Rough figures, taken from calculations and perturbed at random

The nearest-neighbour pair of Mg at a site normally held by Hf and the Al_Hf substitutional defect in HfO2 in Pca21 was studied in approximate HSE06 (remark: the host may rearrange around Al_Hf–Mg_Hf(0); the host may rearrange around Al_Hf–Mg_Hf(-1)), where its transition level above valence band (0/-1) equals 1.29 eV.